Learned estimates of DFT results for materials that may not exist

Pm-3n Nb3Te(110) on P-3m1 SrMg2N2(0001) was studied in ML-r2SCAN+rVV10 (remark: this method failed a lab check), where its work of separation equals 2.30 J/m².

Within ML-r²SCAN, Lu6Te2SeO18 in I41/acd is found to have a mean electron mass of 0.75 electron masses.